{"compound": "Bi2CaO4", "space_group": "C2", "system": "at 300 K", "method": "ML-DFT (r2SCAN)", "frequency below which heat is carried (50%) [cm-1]": 33.5}
{"compound": "Ta2RhIn", "space_group": "P4/mmm", "method": "ML-DFT (r2SCAN)", "reflectance (450 nm) [%]": 49.7}
{"compound": "BeAg2GeTe2Se2", "space_group": "Cmcm", "method": "ML-r²SCAN+rVV10", "vibrational free energy (1000 K) [meV/atom]": -461}
{"compound": "TiRhSb", "space_group": "F-43m", "method": "ML-DFT (r2SCAN)", "hole Frohlich coupling": 0.36}
{"compound": "Hf2ZnH5C2Cl5", "space_group": "Pbca", "system": "(100) surface", "method": "ML-r²SCAN+rVV10", "filled surface states above valence top [eV]": 0.249}
{"compound": "Sn(OH)Cl", "space_group": "P63mc", "method": "ML-r²SCAN+rVV10 and r²SCAN", "highest polar longitudinal frequency [cm-1]": 3768}
{"compound": "CaLaPdAl3", "space_group": "Fmmm", "method": "ML-DFT (r2SCAN)", "wavelength (dip in reflectance) [nm]": 461}
{"compound": "Sr2Ni7Bi3O3F21", "space_group": "P1", "system": "at 300 kelvin", "method": "ML-DFT (r2SCAN)", "lattice thermal conductivity (c) [W/(m K)]": 1.41}
{"compound": "La2Zn4Al3In", "space_group": "P-4m2", "method": "ML-DFT (r2SCAN)", "bulk over shear modulus": 1.58}
{"compound": "La2GaMnO6", "space_group": "P21/m", "method": "ML-r²SCAN+U shifted to the HSE06 gap", "refractive index at long wavelengths": 2.14}
{"compound": "K2SnO3", "space_group": "C2/c", "system": "at 300 K", "method": "ML-DFT (r2SCAN)", "heat capacity weighted anharmonic linewidth percent of frequency": 4.22}
{"compound": "RhPtLi2", "space_group": "C2/m", "method": "ML-DFT (r2SCAN)", "rms Fermi velocity [×10⁵ m/s]": 6.40}